# Estimates from a network trained on simulations for materials that may not exist

According to ML-r²SCAN, tin scandium oxide (SnSc4O7) (space group R-3m, no. 166) has a cohesive energy of 6.56 eV atom⁻¹. According to ML-HSE06, SnMnCrS4 (space group C2/c) has a real part of the refractive index of 3.21.